Surrogate-model predictions for possibly hypothetical materials (not first-principles results):

1. amorphous W41Nb35Ti14Al10 oxide: ML-r²SCAN+rVV10 (remark: a learned potential made the glass) formation energy -2.6 eV/atom
2. orthorhombic ZrIr<sub>3</sub> (space group Pmmn): ML-r2SCAN phonon-limited resistivity at 300 K 25 μΩ cm